formula	space group	method	estimated bandgap energy [eV]
TiPtSF6	No. 122	ML-r2SCAN+U	1.72